formula; symmetry; system; theory; remark; result
SrHfCuPt6; #191; -; ML-DFT-r2SCAN; -; elastic constant C11 284 GPa
CaBeI4; #62; -; ML-r²SCAN+rVV10; -; largest phonon DOS gap 214 cm-1
SrMg2BiSb; P3m1; at 300 K; ML-r²SCAN+rVV10; -; median group velocity of heat-carrying phonons 1.8 km/s
NaCr2BiO8; #12; -; ML-r²SCAN+U; -; 589 nm birefringence 0.14
Bi4As6Se9S6; R3; -; ML-r²SCAN+rVV10; -; vib. free energy (298 K) -43 meV atom⁻¹
SrCaGe24Au8; #166; -; ML-DFT-r2SCAN; -; reflectivity for light of wavelength 633 nm 51 %
GeHfO3; #148; (0001) slab; ML-r²SCAN+U; -; estimated energy gap at the surface 2.9 eV
trigonal SrMg2N2(0001) covered by trigonal SrMg2As2(0001); -; -; ML-r²SCAN+rVV10; -; interface dipole potential step ΔV 0.6 eV
C12H9At2N3Pt; Cc; -; ML-DFT-r2SCAN; -; r2SCAN-calculated gap in the absence of spin-orbit effects 1.7 eV
CuMo4Ir9Pd5Pt5; Cm; -; ML-DFT-r2SCAN; -; DOS at the Fermi level (SOC included) 0.8 per eV per atom
Y2Mo4O15; #14; Re substitutional on Mo; ML-r²SCAN with HSE06 band edges; further charges may be stable; (0/1+) thermodynamic transition level below the conduction band edge 1.3 eV
Cs2Ba3Co3Br5F12; Cm; -; ML-r²SCAN+U; -; V/N 22 A^3/atom
Na2CaUS4; #10; -; ML-r²SCAN+rVV10; -; saturation magnetization 0.14 T
ErCo4Ge; P6/mmm; -; ML-DFT-r2SCAN; -; elastic constant C11 229 GPa
Ti8RuSi2; #156; -; ML-DFT-r2SCAN; -; ρλ figure of merit along the worst transport axis 38 ×10⁻¹⁶ Ω m²
La8Al2Sn; #71; -; ML-DFT-r2SCAN; -; 400–700 nm absorption cross section per volume of a sphere in water in the small-particle limit 17 μm²/μm³